Q: What does ML-r²SCAN+rVV10 give for amorphous Si54Ge37P9 oxide (remark: a learned potential made the glass)?
A: The Young modulus is 57 GPa.

Task: estimate the ML-r2SCAN meta-GGA result for HfC in contact with GaN(10-10).
Answer: interface energy 1.35 J m-2

Q: What does ML-HSE06 + SOC give for the InAlAs (68.75% In)/In0.4375Al0.1875Ga0.375As heterojunction, pseudomorphic on InP(001) (remark: this method failed a lab check)?
A: The conduction band offset (second layer relative to the first layer) is -0.06 eV.

Task: estimate the ML-r²SCAN with HSE06 band edges result for O_{i} in BiSc3O6 (P21/m, #11) (remark: further charges may be stable).
Answer: donor level (+/0) above Ev 0.59 eV

Task: estimate the ML-r²SCAN+rVV10 result for a film of Pb(001) on zabuyelite-structured Li2CO3(001) (remark: this method failed a lab check).
Answer: work of interfacial separation per unit area 0.26 J m-2

Task: estimate the ML-r²SCAN+rVV10 with HSE06 band edges result for an A15 W(100)/CaO2(001) stack (remark: this method failed a lab check).
Answer: Schottky barrier to the conduction band 2.85 eV

Task: estimate the ML-HSE06 hybrid DFT result for Pb_{Br} in C6H7BrN2O3Pb (P21/c, #14) (remark: further charges may be stable).
Answer: acceptor level (0/-) above Ev 2.76 eV

Task: estimate the ML-r2SCAN meta-GGA result for NbS on 4H-SiC(0001).
Answer: interface energy 1.62 J m-2

Q: What does ML-r2SCAN meta-GGA give for Ca2SnIn6 (P-3m1, #164)?
A: The bulk modulus B0 is 44.0 GPa.

Q: What does ML-r2SCAN meta-GGA give for Ta3Ni2PdAl3 (P-62m, #189)?
A: The plasma energy ħω_p is 2.28 eV.

Q: What does ML-HSE06 on a learned potential's paths give for V_{Ca} migration in Ca2In2S5 (P-3m1, #164) (ion charge: 1, path: the easiest)?
A: The barrier height for migration is 1.14 eV.

Q: What does ML-r²SCAN+U give for Mg6CdO7 (R-3m)?
A: The shear elastic modulus is 109 GPa.

Task: estimate the ML-r²SCAN+rVV10 result for the PtSn2(110)/Sr3Ti2O7(001) interface (remark: this method failed a lab check).
Answer: interface separation energy 0.60 J m-2

Q: What does ML-HSE06 hybrid DFT give for Al2SnSe4(041) (Cccm, #66) (from the bulk band edges)?
A: The valence band maximum below the vacuum level is 6.14 eV.

Q: What does ML-r2SCAN meta-GGA give for La8Au2Ga(31-1) (C2/m, #12)?
A: The E_surf is 0.80 J m-2.

Task: estimate the ML-HSE06 hybrid DFT result for KMnO4 (Cmce).
Answer: predicted band gap 3.17 eV

Task: estimate the ML-r2SCAN meta-GGA result for MoNi4 in contact with CdZnTe2(110).
Answer: interface energy 1.18 J m-2

Q: What does ML-r2SCAN meta-GGA give for ordered HgGe0.5Sn0.5P2 (I-4, #82)?
A: The εs is 20.0.

Task: estimate the ML-r²SCAN+rVV10 with HSE06 band edges result for BaAu2P4(111) deposited on Si(110), fit 3.
Answer: valence band offset (film relative to the substrate) 0.00 eV

Q: What does ML-r2SCAN meta-GGA give for crystalline Ni3Ti on amorphous ZrO2 (remark: a learned potential made the glass)?
A: The unrelaxed Wad is 3.54 J m-2.

Q: What does ML-r²SCAN with HSE06's shift give for amorphous Sb26Si21Te53 (remark: a learned potential made the glass; this method failed a lab check)?
A: The predicted Tauc gap is 0.87 eV.

Q: What does ML-r2SCAN meta-GGA give for AlCrUO6 (P-31c)?
A: The hole effective mass mp* is 5.2 m_e.

Task: estimate the ML-r2SCAN meta-GGA result for TiRu2Be (Fm-3m, #225).
Answer: shear elastic modulus 74 GPa

Q: What does ML-DD-RSH-CAM give for V_{Se} in ordered LiAlTe0.5Se1.5 (C2, #5) (remark: further charges may be stable)?
A: The acceptor level (0/-) above Ev is 3.52 eV.